TiAlV₂CrTeO₁₀ (P1̄, triclinic); ML-r2SCAN+U; effective mass of electrons: 6.9 m_e
NaCaGdF₆ (P3, trigonal); ML-DFT-r2SCAN; effective mass of electrons: 41 m_e
BeHg₂H₆Cl₃ (P2₁/c, monoclinic); ML-r2SCAN+U; effective mass of electrons: 0.68 m_e
BaSm₂O₄ (Pnma, orthorhombic); ML-DFT-r2SCAN; effective mass of electrons: 0.71 m_e
I₁₀H₈BBr₂O₂ (P1, triclinic); ML-r2SCAN+rVV10; effective mass of electrons: 2.8 m_e
RbNaMo₃O₁₀ (Pnma, orthorhombic); ML-DFT-r2SCAN; effective mass of electrons: 2.9 m_e
LiMgCrSn₂Cl₁₀ (P6₂22, hexagonal); ML-r2SCAN+U+rVV10; effective mass of electrons: 10.4 m_e
SrCdOS (P6₃mc, hexagonal); ML-DFT-r2SCAN; effective mass of electrons: 0.272 m_e
B₃RuPb₁₂W₂O₂₄ (P2₁/c, monoclinic); ML-DFT-r2SCAN; effective mass of electrons: 5.9 m_e
Ca₃Gd₃O₈ (P2₁2₁2₁, orthorhombic); ML-DFT-r2SCAN; effective mass of electrons: 11.2 m_e
Ca₂AlGeAs (P2₁/m, monoclinic); ML-r2SCAN+rVV10; effective mass of electrons: 0.41 m_e
C₂₀H₁₈CdBr₂O₁₀ (P1̄, triclinic); ML-r2SCAN+rVV10; effective mass of electrons: 7.6 m_e